Estimates for ideal, clean interfaces

## V2AlC (0001) covered by NiAs (10-10)
ML-estimated r²SCAN+rVV10 results
work of interfacial separation: 3.6 J/m²

## BaAu2P4 (001) covered by FeSi (110)
ML-estimated r²SCAN+rVV10 results
work of interfacial separation: 2.4 J/m²